Neural-network predictions for real and hypothetical materials (not simulated directly)

Ba2WO5 (barium tungsten oxide) (Pnma, no. 62) by ML-r2SCAN meta-GGA => energy separation to the next conduction band 0.01 eV
CsTlTiTe3 (cesium thallium titanium telluride) (C2/c, no. 15) by ML-r2SCAN+rVV10 => energy separation to the next conduction band 0.15 eV
CdMoTeO6 (P21212, no. 18) by ML-r2SCAN+rVV10 => energy separation to the next conduction band 0.02 eV
CsInO2 (cesium indium oxide) (R-3m, no. 166) by ML-r2SCAN meta-GGA => energy separation to the next conduction band 3.15 eV
CsAs2Se3 (Pnma, no. 62) by ML-r2SCAN+rVV10 => energy separation to the next conduction band 0.00 eV
RbAuP4O12 (P21/c, no. 14) by ML-r2SCAN meta-GGA => energy separation to the next conduction band 0.00 eV
C7H7N2O8La (P-1, no. 2) by ML-r2SCAN+rVV10 => energy separation to the next conduction band 0.09 eV
KLiGeF6 (P312) by ML-r2SCAN meta-GGA => energy separation to the next conduction band 3.43 eV
CsCaYCl6 (cesium calcium yttrium chloride) (P312, no. 149) by ML-r2SCAN+rVV10 => energy separation to the next conduction band 0.01 eV
Cs3Pb2As7O21 (P-1, no. 2) by ML-r2SCAN meta-GGA => energy separation to the next conduction band 0.41 eV
NaAgPbF4 (sodium silver lead fluoride) (Imma, no. 74) by ML-r2SCAN+rVV10 => energy separation to the next conduction band 1.13 eV
Mn3B3O7F (Pna21) by ML-r2SCAN meta-GGA => energy separation to the next conduction band 1.04 eV
SmAgBi2Pd2O9 (C2, no. 5) by ML-r2SCAN meta-GGA => energy separation to the next conduction band 0.43 eV
Cu4HgBeSn2S8 (C2) by ML-r2SCAN meta-GGA => energy separation to the next conduction band 1.16 eV
Ge6H6N4O2 (P-1, no. 2) by ML-r2SCAN+rVV10 => energy separation to the next conduction band 0.61 eV
LiLa2IO6 (Pnnm) by ML-r2SCAN meta-GGA => energy separation to the next conduction band 0.01 eV
Rb3ScSi2O7 (P63/mmc, no. 194) by ML-r2SCAN meta-GGA => energy separation to the next conduction band 0.25 eV
Na3LiPb3O8 (sodium lithium lead oxide) (R-3m, no. 166) by ML-r2SCAN meta-GGA => energy separation to the next conduction band 2.17 eV
Li5InO4 (Fmm2) by ML-r2SCAN meta-GGA => energy separation to the next conduction band 2.26 eV
CaPrP4F4 (C2/m) by ML-r2SCAN+rVV10 => energy separation to the next conduction band 0.53 eV
Na4GaBr5 (sodium gallium bromide) (C2/m, no. 12) by ML-r2SCAN+rVV10 => energy separation to the next conduction band 0.60 eV
CsTl2YF6 (R-3) by ML-r2SCAN meta-GGA => energy separation to the next conduction band 0.83 eV
C9Au6Se2 (P-1, no. 2) by ML-r2SCAN+rVV10 => energy separation to the next conduction band 0.62 eV
RbKHgO2 (rubidium potassium mercury oxide) (I4mm, no. 107) by ML-r2SCAN meta-GGA => energy separation to the next conduction band 2.26 eV